Surrogate-model predictions

beta-Ga2O3, complex formed by Zn replacing Ga and Cd replacing Ga (Zn_{Ga}–Cd_{Ga}); surrogate HSE; complex binding energy (positive = bound) for Fermi energy at the conduction band edge: -0.39 eV
wurtzite GaN (P63mc), Li on Ga's site next to Zr on Ga's site; estimated HSE; complex binding energy (positive = bound) for Li_{Ga} (q = 0) + Zr_{Ga} (q = +1) → (Li_{Ga}-Zr_{Ga}) (q = +1): 0.28 eV
cubic BAs (F-43m), Cu on B's site next to interstitial Ni; estimated HSE; complex binding energy (positive = bound) for Cu_{B} (q = +1) + Ni_{i} (q = 0) → (Cu_{B}-Ni_{i}) (q = +1): 0.56 eV
alpha-quartz O2Si, complex formed by the O vacancy and Cu replacing Si (V_{O}–Cu_{Si}); ML-HSE; complex binding energy (positive = bound) for neutral pair from neutral constituents: 5.26 eV
Si, complex formed by vanadium at an interstitial site and a substitutional Zn atom; surrogate HSE; complex binding energy (positive = bound) for Fermi energy at mid-gap: 1.96 eV
monoclinic ZrO2 (P21/c), Ca on Zr's site next to In on Zr's site; estimated HSE; complex binding energy (positive = bound) for Ca_{Zr} (q = 0) + In_{Zr} (q = 0) → (Ca_{Zr}-In_{Zr}) (q = 0): 0.82 eV
AsGa, complex formed by Sr replacing Ga and I replacing As (Sr_{Ga}–I_{As}); surrogate HSE; complex binding energy (positive = bound) for I_{As} (q = +2) + Sr_{Ga} (q = -1) → (I_{As}-Sr_{Ga}) (q = +1): 0.91 eV
AlN, complex formed by Si replacing N and B replacing Al (Si_{N}–B_{Al}); ML-estimated HSE; complex binding energy (positive = bound) for neutral pair from neutral constituents: 1.45 eV